Neural-network predictions for real and hypothetical materials (not simulated directly):

Formula	Symmetry	Method	Result
SbAsSeS2	P21/c	ML-r2SCAN	optical dielectric constant calculated with r2SCAN 8.2
TlCu2NbS4	Ama2, #40	ML-r2SCAN	optical dielectric constant calculated with r2SCAN 6.26
LiAgSc2S4	Imma, #74	ML-r2SCAN and r2SCAN+rVV10	electronic part of the relative permittivity (εel) 7.35
SrMn(BO3)2	P1, #1	ML-r2SCAN+U and HSE06	electronic part of the relative permittivity (εel) 4.08
Ca4Ti2Ag12Te9Se11	Pmn2_1, #31	ML-HSE06	electronic part of the relative permittivity (εel) 8.6
CoSi(BO3)2	R-3	ML-HSE06	electronic part of the relative permittivity (εel) 3.25
BiZn2Co3O8	R3m, #160	ML-r2SCAN+U and HSE06	electronic part of the relative permittivity (εel) 5.77
MgZnP4	P212121	ML-r2SCANh	electronic part of the relative permittivity (εel) 7.56
Ce2MnO2S2	C2/m, #12	ML-HSE06	electronic part of the relative permittivity (εel) 5.39
Al2InGa3F18	R-3	ML-HSE06	electronic part of the relative permittivity (εel) 2.06
Ba2PtH4	Pnma, #62	ML-HSE06	electronic part of the relative permittivity (εel) 6.02
Gd2MoO6	I-42m, #121	ML-r2SCAN	optical dielectric constant calculated with r2SCAN 3.96
CuFeSc2O6	Cmcm, #63	ML-HSE06	electronic part of the relative permittivity (εel) 6.64
BiNbO4	P6_3, #173	ML-r2SCAN	electronic part of the relative permittivity (εel) 5.28
Sr3BRhO6	R-3c	ML-HSE06, on the structure from r2SCAN	electronic part of the relative permittivity (εel) 3.85
CaUO4	C2, #5	ML-HSE06	electronic part of the relative permittivity (εel) 4.41
K2MgSnO4	I-4, #82	ML-HSE06	electronic part of the relative permittivity (εel) 2.73
FrAu3Se2	P-3m1, #164	ML-HSE06	electronic part of the relative permittivity (εel) 5.54
Li2ZrO3	P-3	ML-r2SCAN	optical dielectric constant calculated with r2SCAN 3.69
P12NiO20	C2, #5	ML-HSE06	electronic part of the relative permittivity (εel) 2.79
Ag2CdO4	I4_1/amd, #141	ML-r2SCAN	electronic part of the relative permittivity (εel) 6.87
RbAlTe2	C2/c, #15	ML-HSE06	electronic part of the relative permittivity (εel) 4.73
LiCoSiO4	C2, #5	ML-HSE06	electronic part of the relative permittivity (εel) 3.30
Sr3RuO5	I4/mcm	ML-HSE06	electronic part of the relative permittivity (εel) 4.21
Pd2Ga2O7	C2/m, #12	ML-r2SCAN	electronic part of the relative permittivity (εel) 6.43
SrCe2MgO6	R-3m, #166	ML-r2SCAN	electronic part of the relative permittivity (εel) 4.68
Si3N4	Pna2_1, #33	ML-r2SCAN	electronic part of the relative permittivity (εel) 4.06
BaZrCuPbCO8	Imm2, #44	ML-r2SCAN	optical dielectric constant calculated with r2SCAN 4.70
K6Sn2O7	P2_1/c, #14	ML-HSE06	electronic part of the relative permittivity (εel) 2.64
Ca2Cd2As2Se	R-3m, #166	ML-r2SCAN	optical dielectric constant calculated with r2SCAN 8.6
Ga2Si5O13	C2/c, #15	ML-r2SCAN	optical dielectric constant calculated with r2SCAN 2.60
Ca2Zr3S8	C2/m, #12	ML-HSE06	electronic part of the relative permittivity (εel) 5.89